Machine-learning estimates, not calculations

We ran estimated HSE06 on the (Hf_{O}–N_{O}) defect complex in m-HfO2 and found that its association energy (Hf_{O} (q = +1) + N_{O} (q = -1) → (Hf_{O}–N_{O}) (q = 0), positive if bound) is 1.28 eV.

When Ca on Y's site next to La on Y's site in cubic Y2O3 (Ia-3) is calculated with ML-estimated HSE06, the association energy (Ca_{Y} (q = -1) + La_{Y} (q = 0) → (Ca_{Y}–La_{Y}) (q = -1), positive if bound) is 0.07 eV.

When the (Mg_{Si}–Na_{i}) defect complex in low quartz (SiO2) is calculated with ML-HSE06, the association energy (neutral pair from neutral constituents, positive if bound) is 6.93 eV.

We ran surrogate r2SCAN on Cr hopping between interstitial positions in bixbyite In2O3 (+2 charge state) and found that its migration barrier is 1.02 eV.

We ran estimated HSE06 on a substitutional Ge impurity next to a substitutional vanadium impurity in c-Si (remark: shallow levels aren't counted) and found that its donor level (+1/0) above Ev is 0.62 eV.

We ran surrogate r2SCAN on vanadium migration by the interstitial mechanism in ZnS (F-43m) (zinc-blende, charge 0) and found that its migration barrier is 1.03 eV.

When the (S_{N}–Se_{N}) defect complex in wurtzite AlN (P63mc, #186) is calculated with ML-predicted HSE06, the association energy (neutral pair from neutral constituents, positive if bound) is 0.29 eV.

When V_{Zn}-mediated Re_{Zn} diffusion in zinc-blende ZnTe (neutral) is calculated with surrogate r2SCAN, the migration barrier is 1.71 eV.